Machine-learning estimates for known or invented materials (not simulated directly):

| formula | symmetry | case | functional | result |
|---|---|---|---|---|
| Ga5Ru6Zr | #65 | - | ML-r2SCAN | interband ε2 at 1 eV 19.2 |
| GaS3Te4Y8 | #166 | - | ML-r2SCAN+rVV10 | hyperbolic bandwidth 0.190 eV |
| Ti(CH3)2I2 | #12 | - | ML-HSE06 | estimated min. direct gap 2.28 eV |
| Sr5Ca4Mg2Si3Sn | C2/m | - | ML-r2SCAN | elastic constant C12 17 GPa |
| As2Ba11Cr2S12Sn | #14 | - | ML-r2SCAN | mass density 4.44 g/cm3 |
| Hg2CdO2(SeO4) | P-1 | - | ML-r2SCAN | electron DOS effective mass 0.43 m_e |
| BLaNi | #187 | - | ML-r2SCAN | reflectivity (450 nm) 52.9 % |
| Sm12Co7NiGe12 | P2/m | - | ML-r2SCAN | minimum principal-axis bare plasma energy ħω_p,min 1.23 eV |
| Ga3Ir5Mg2SbZr2 | #69 | - | ML-r2SCAN | interband ε2 at 3 eV 15.1 |
| BaCa2O4Zn | #63 | - | ML-r2SCAN shifted to the HSE06 gap | optical birefringence (λ → ∞) 0.0236 |
| C2NY6 | #12 | neutral point defect V_C, C-rich | ML-r2SCAN | unrelaxed defect formation energy 2.02 eV |
| Y6Ni3CS2 | P-1 | - | ML-r2SCAN | interband ε2 at 2 eV 13.0 |